Estimates for ideal, clean interfaces

Crystal, Method, Remark, Work per unit area to separate the interface into two free surfaces [J m⁻²]
NbGe2(10-10) (P6_222)/AlF3(11-20) (R-3c) junction, ML-estimated r²SCAN+rVV10, this method failed a lab check: work of separation, 0.92